Task: estimate the ML-r2SCAN+U result for CaMnFeO4 (space group No. 174) (remark: without LO-TO splitting).
Answer: ω_max(Γ) 693 1/cm

Task: estimate the ML-r2SCAN+rVV10 result for Sr2CaMgGaAs4 (space group Cm) (remark: without LO-TO splitting).
Answer: ω_max(Γ) 295 1/cm

Q: What does ML-r2SCAN+rVV10 give for BiAlCl6 (space group P-1) (remark: without LO-TO splitting)?
A: The ω_max(Γ) is 495 1/cm.

Q: What does ML-r2SCANh give for CaBiTaO5 (space group P1) (remark: without LO-TO splitting)?
A: The ω_max(Γ) is 856 1/cm.

Task: estimate the ML-r2SCAN meta-GGA result for SrLaScZrO6 (space group No. 7) (remark: without LO-TO splitting).
Answer: ω_max(Γ) 729 1/cm

Task: estimate the ML-r2SCAN+rVV10 result for CuGaTeSe (space group I212121) (remark: without LO-TO splitting).
Answer: ω_max(Γ) 228 1/cm

Task: estimate the ML-r2SCAN+U result for SrV(BO3)2 (space group P-1) (remark: without LO-TO splitting).
Answer: ω_max(Γ) 1280 1/cm

Q: What does ML-r2SCAN+rVV10 give for BiPrSe3 (space group No. 62) (remark: without LO-TO splitting)?
A: The ω_max(Γ) is 194 1/cm.

Q: What does ML-r2SCAN+U give for Zn7BeFe4(PO4)8 (space group No. 1) (remark: without LO-TO splitting)?
A: The ω_max(Γ) is 1190 1/cm.

Q: What does ML-r2SCAN meta-GGA give for Rb2Ag3 (space group I4/mmm) (remark: without LO-TO splitting)?
A: The ω_max(Γ) is 153 1/cm.

Task: estimate the ML-r2SCANh result for YZrTaO6 (space group No. 149) (remark: without LO-TO splitting).
Answer: ω_max(Γ) 756 1/cm

Task: estimate the ML-r2SCAN meta-GGA result for Mg3TeSe2 (space group No. 63) (remark: without LO-TO splitting).
Answer: ω_max(Γ) 317 1/cm

Q: What does ML-r2SCAN+rVV10 give for Sr3SbN (space group Imma) (remark: without LO-TO splitting)?
A: The ω_max(Γ) is 384 1/cm.

Q: What does ML-r2SCAN+rVV10 give for Cu3NiBi3Pd2S9 (space group No. 19) (remark: without LO-TO splitting)?
A: The ω_max(Γ) is 366 1/cm.

Task: estimate the ML-r2SCAN meta-GGA result for TlV2S4 (space group No. 44) (remark: without LO-TO splitting).
Answer: ω_max(Γ) 419 1/cm

Q: What does ML-r2SCAN meta-GGA give for Ag6RhF12 (space group No. 148) (remark: without LO-TO splitting)?
A: The ω_max(Γ) is 518 1/cm.

Task: estimate the ML-r2SCAN meta-GGA result for LiMg3(MoO3)4 (space group No. 5) (remark: without LO-TO splitting).
Answer: ω_max(Γ) 752 1/cm

Q: What does ML-r2SCAN+rVV10 give for MgInSbS (space group No. 157) (remark: without LO-TO splitting)?
A: The ω_max(Γ) is 324 1/cm.

Q: What does ML-r2SCAN meta-GGA give for Fe6NiPt (space group No. 225) (remark: without LO-TO splitting)?
A: The ω_max(Γ) is 300 1/cm.

Task: estimate the ML-r2SCAN meta-GGA result for CaBiAsF2 (space group No. 156) (remark: without LO-TO splitting).
Answer: ω_max(Γ) 297 1/cm

Task: estimate the ML-r2SCAN meta-GGA result for RbAg2VO4 (space group I4/m) (remark: without LO-TO splitting).
Answer: ω_max(Γ) 842 1/cm

Q: What does ML-r2SCAN meta-GGA give for Zr11CoMo4Rh2 (space group No. 129) (remark: without LO-TO splitting)?
A: The ω_max(Γ) is 253 1/cm.

Task: estimate the ML-PBE0 result for AlMo3O6 (space group No. 119) (remark: without LO-TO splitting).
Answer: ω_max(Γ) 747 1/cm

Task: estimate the ML-r2SCAN meta-GGA result for CsGaH2 (space group Cmcm) (remark: without LO-TO splitting).
Answer: ω_max(Γ) 1642 1/cm

Task: estimate the ML-r2SCAN meta-GGA result for Ba(AsF6)2 (space group No. 122) (remark: without LO-TO splitting).
Answer: ω_max(Γ) 736 1/cm

Q: What does ML-PBEsol+U give for Li2SiNi11O13 (space group C2/m) (remark: without LO-TO splitting)?
A: The ω_max(Γ) is 633 1/cm.

Task: estimate the ML-r2SCAN meta-GGA result for CrFe48Ge15 (space group No. 42) (remark: without LO-TO splitting).
Answer: ω_max(Γ) 322 1/cm

Q: What does ML-r2SCAN meta-GGA give for BiMgTaO6 (space group No. 113) (remark: without LO-TO splitting)?
A: The ω_max(Γ) is 797 1/cm.

Q: What does ML-r2SCAN+U give for Ba3La4Co2Cu14O18 (space group No. 71) (remark: without LO-TO splitting)?
A: The ω_max(Γ) is 707 1/cm.

Task: estimate the ML-r2SCAN meta-GGA result for Sr7H12Cl2 (space group P-6) (remark: without LO-TO splitting).
Answer: ω_max(Γ) 1073 1/cm

Q: What does ML-r2SCAN+U give for CoIn2SnS6 (space group No. 146) (remark: without LO-TO splitting)?
A: The ω_max(Γ) is 329 1/cm.

Q: What does ML-r2SCAN meta-GGA give for Nd2O3 (space group No. 43) (remark: without LO-TO splitting)?
A: The ω_max(Γ) is 538 1/cm.